* KLiCo2Ga5 [#140], neutral Ga vacancy, Ga-rich: ML-r2SCAN meta-GGA energy of formation 1.35 eV
* ordered Mg0.5Zn0.5Se [#115], neutral Se vacancy, Se-rich: ML-r2SCANh energy of formation 4.20 eV
* CrGeSbO6 [#102], neutral O vacancy, O-rich: ML-r2SCAN+U energy of formation 4.28 eV
* V4CNS2 [P-3m1], neutral N vacancy, N-rich: ML-r2SCAN meta-GGA energy of formation 2.58 eV
* ordered Ag3Si0.875Sn0.125Sr4 [#146], neutral Sr vacancy, Sr-rich: ML-r2SCAN meta-GGA energy of formation 1.36 eV
* Sc2SnS2 [#139], neutral Sc vacancy, Sc-rich: ML-r2SCAN meta-GGA energy of formation 3.70 eV
* PrSbS [#129], neutral Pr vacancy, Pr-rich: ML-r2SCAN+rVV10 energy of formation 6.70 eV
* Sc2NbB5 [#51], neutral B vacancy, B-rich: ML-r2SCAN meta-GGA energy of formation 2.93 eV